Estimates for ideal, clean interfaces

[ML-r2SCAN+rVV10] ε-Cu15Si4(110) with a hexagonal LaCu2(10-11) overlayer: work of separation = 2.68 J m-2
[ML-r2SCAN+rVV10] β-WP2(111) with a monoclinic ZrTe3(10-1) overlayer: work of separation = 1.12 J m-2